Properties predicted by machine learning for materials that may not exist:

compound, symmetry, system, theory, remark, result
W3Te2Se4, I213, "Te and Se on each other's sites, charge: 0", ML-r2SCAN+rVV10, -, swap energy ΔE_swap for two nearby atoms -0.01 eV
NaCd2BTe4, #7, -, ML-r2SCAN+rVV10, -, direction-averaged phonon thermal conductivity of the isotopically pure crystal at room temperature from the Boltzmann transport equation with r2SCAN 0.77 W/m·K
Cu2MoRuO8, #63, -, ML-r2SCAN+rVV10, -, ΔE_f -1.20 eV atom⁻¹
Ba4GaTaO8, #14, -, ML-DFT-r2SCAN, -, m_e* 1.03 m_0
AlZn6Ga8Ag9, C2/m, -, ML-DFT-r2SCAN, -, ΔE_f 0.04 eV atom⁻¹
NiTa2O6, Pbcn, (012) surface, ML-r2SCAN+U, -, E_vac − E_VBM 7.11 eV
MgGaAsS, Pmn21, -, ML-DFT-r2SCAN, -, bulk modulus 64 GPa
amorphous Zr0.7P0.3O1.31N0.56 on 4H-SiC, -, -, ML-r2SCAN with hybrid band edges, a learned potential made the glass; this method failed a lab check, conduction-edge offset (Zr0.7P0.3O1.31N0.56 relative to 4H-SiC) 0.44 eV